Learned estimates of DFT results.

Cs4ZnPb6Cl18 (space group No. 12) | ML-r2SCAN+rVV10 | mdh* 2.47 m0
Mg6LaO7Br (space group No. 63) | ML-r2SCAN+rVV10 | mdh* 4.4 m0
Ba2ZnZrS5 (space group Cmc21) | ML-r2SCAN meta-GGA | mdh* 1.47 m0
NaBe3SbO6 (space group No. 167) | ML-r2SCAN meta-GGA | mdh* 5.9 m0
Zn2SnGeP4 (space group No. 82) | ML-r2SCAN meta-GGA | mdh* 0.89 m0
Fr2TeIBr3Cl2 (space group R3m) | ML-r2SCAN+rVV10 | mdh* 2.58 m0
C14H11F2O3Se (space group No. 2) | ML-r2SCAN+rVV10 | mdh* 7.5 m0
Bi2O(SeO4)2 (space group No. 2) | ML-r2SCAN meta-GGA | mdh* 6.8 m0
Sr4Pb8S3Br6O6 (space group Pmc21) | ML-r2SCAN+rVV10 | mdh* 2.60 m0
Ca2SiTe4 (space group No. 62) | ML-r2SCAN+rVV10 | mdh* 1.62 m0
LiBa2F6 (space group No. 102) | ML-r2SCAN+U | mdh* 9.1 m0
Rb3I2Cl (space group No. 139) | ML-r2SCAN+rVV10 | mdh* 5.3 m0
Sr2Sc2Mn2FeSiSe10 (space group Cmc21) | ML-r2SCAN+U | mdh* 4.6 m0
Pu2Mo2O7 (space group P21) | ML-r2SCAN meta-GGA | mdh* 9.7 m0
Ca2Cr6O11 (space group No. 14) | ML-r2SCAN meta-GGA | mdh* 13.1 m0
RbMg4N3 (space group P4/mmm) | ML-r2SCAN+rVV10 | mdh* 5.4 m0
TlYBeF6 (space group No. 11) | ML-r2SCAN meta-GGA | mdh* 7.8 m0
Ba12Sb4AsN3 (space group No. 8) | ML-r2SCAN+rVV10 | mdh* 0.95 m0
V3SI4Br3 (space group P1) | ML-r2SCAN+U+rVV10 | mdh* 3.37 m0
Cs2TeCl6 (space group No. 2) | ML-r2SCAN+rVV10 | mdh* 4.9 m0
LiNbV2O8 (space group No. 62) | ML-r2SCAN meta-GGA | mdh* 8.2 m0
C11H10AgN3Se3 (space group P2/c) | ML-r2SCAN+rVV10 | mdh* 5.5 m0
Ba4Li8Zr4Te12SeS3 (space group No. 1) | ML-r2SCAN+rVV10 | mdh* 0.91 m0
Cu2Pd3O5 (space group No. 66) | ML-r2SCAN+U | mdh* 3.20 m0